Sn (P63/mmc), dilute Mo solute | ML-r²SCAN | heat of solution from its element: 2.93 eV
NbGa3 on AlGaAs2(110) | ML-r²SCAN with HSE06 band edges (remark: this method failed a lab check) | electron barrier: 0.87 eV
Cu1 Hf1 Rb1 Se3 (#63) | ML-r²SCAN | bulk modulus: 37.7 GPa
amorphous Zr73Ta27 oxide | ML-r²SCAN+rVV10 (remark: a learned potential made the glass) | density: 6.31 g/cm³
Fe5Si3 on Ge(001) | ML-r²SCAN | interface energy: 1.85 J/m²
a-HfZrO4/1L MoS2 heterojunction | ML-r²SCAN with hybrid band edges (remark: a learned potential made the glass; this method failed a lab check) | electron barrier: 2.06 eV
Mn1 Ni2 V1 (#123) | ML-r²SCAN | formation energy: -0.23 eV per atom
Ge7Si (Pm) | ML-r²SCAN | estimated band gap: 0.42 eV
La4HfPd3 (Cmmm) | ML-r²SCAN | resistivity at 300 K: 71 μΩ cm
cubic Sr3BiN(110)/cubic LiI(110) interface, lattice match 2 | ML-r²SCAN+rVV10 (remark: this method failed a lab check) | work of separation: 0.52 J/m²
Hg3ZnS4 (P3121), at 300 K | ML-r²SCAN+rVV10 | isotopically pure lattice thermal conductivity: 0.72 W/(m K)
Ag2 O4 V1 (#57) | ML-HSE06 | estimated band gap: 0.29 eV
Fe35Si9Ir (P4322) | ML-r²SCAN | bulk modulus: 181 GPa
SrZrxTi1−xO3 (x = 0.5)/KxAg1−xNbO3 (x = 0.5) heterojunction, strained to Y0.5Bi0.5Al0.5Lu0.5O3 (001) | an ML model of a dielectric-dependent hybrid + spin-orbit coupling (remark: this method failed a lab check) | hole barrier from the first layer into the second: -0.68 eV
S2 Sr1 Zn1 (#166), (10-14) surface plane | ML-r²SCAN+rVV10 | ionization potential: 5.15 eV
Mg1 Si2 (#70), neutral Mg-site vacancy (V_Mg), Mg-rich limit | ML-r²SCAN | formation energy: 1.18 eV
HgxCd1−xS (x = 0.4375)/GaAs1−xPx (x = 0.375) heterojunction, strained to GaAs (110) | ML-HSE06 + spin-orbit coupling (remark: this method failed a lab check) | electron barrier from the first layer into the second: 1.05 eV
AlAs/Al0.125Ga0.875As0.25P0.75 heterojunction, strained to In0.375Al0.625As (001) | ML-HSE06 + spin-orbit coupling (remark: this method failed a lab check) | hole barrier from the first layer into the second: -0.36 eV
C1 Sn1 Zr3 (#63) | ML-r²SCAN | formation energy: -0.80 eV per atom
La1 Mg10 Zn2 (#69) | ML-r²SCAN | shear modulus: 33.2 GPa
Br8 Ca1 Na3 Tl3 (#166), (0001) surface plane, from the bulk band edges | ML-HSE06 | ionization potential: 5.98 eV
As1 Ir1 O3 (#11), (100) surface plane | ML-r²SCAN+rVV10 | ionization potential: 4.87 eV
Ir3 Mg8 Pt2 Sn1 Zn3 (#38) | ML-r²SCAN | shear modulus: 44.1 GPa
Hf1 Sc1 Zr1 (#107) | ML-r²SCAN | bulk modulus: 80 GPa
Ga2 La1 Zr5 (#123) | ML-r²SCAN+rVV10 | shear modulus: 43.2 GPa
CdAlAsS (R3m), Al and Cd on each other's sites, charge: 0 | ML-r²SCAN+rVV10 | energy to exchange two nearby atoms: 0.58 eV
Mg2 Te4 Zr1 (#12), (100) surface plane, from the bulk band edges | ML-r²SCAN | ionization potential: 5.36 eV
crystalline WAlC2 on amorphous HfO2 with 2 O/nm² between them | ML-r²SCAN (remark: a learned potential made the glass) | unrelaxed work of separation: 3.20 J/m²
Ba3 In2 Sn2 (#71), neutral Sn-site vacancy (V_Sn), Sn-rich limit | ML-r²SCAN | formation energy: 2.17 eV
Ag5 Ba2 La1 Se6 (#12) | ML-r²SCAN | electronic permittivity by r2SCAN: 7.13
F6 Hf1 Rb2 (#15), (021) surface plane | ML-r²SCAN+rVV10 | ionization potential: 7.88 eV
O7 Pb2 Sm2 (#227), (110) surface plane | an ML model of the study of adsorption in HSE06+D4 (starting from r²SCAN's structures) | adsorption energy of OH by HSE06+D4: 0.37 eV